Surrogate-model predictions (not simulated directly):

Sc2Au (space group Cmcm) / ML-r2SCAN meta-GGA / imaginary part of the interband dielectric function at 1 eV 29.3
Hf(O₂)(SO₄) (space group Pnma) / ML-HSE06 hybrid DFT / estimated Eg (with SOC) 5.11 eV
CuNbO₃ (space group C2/m), (110) surface / ML-r2SCAN meta-GGA / direction-averaged surface stress (tensile positive) 0.57 N/m
IrAg4 (space group R-3m) / ML-r2SCAN+rVV10 / net magnetization 0.000 Bohr magnetons per atom